1. rhombohedral nickel copper oxide (NiCu$_3$O$_2$) in R-3m, (0001) surface plane: ML-r²SCAN+U surface energy 0.62 J/m2
2. orthorhombic intermetallic La$_3$Sc$_4$Ga$_4$(100) slab in Immm: ML-r2SCAN surface energy 1.15 J/m2
3. monoclinic tantalum hydride (TaH$_4$) in C2/m, (100) surface plane: ML-r²SCAN+rVV10 surface energy 0.42 J/m2
4. orthorhombic Mn$_2$SnO$_4$ (manganese orthostannate) in Pnma, (010) surface plane: ML-r2SCAN surface energy 0.89 J/m2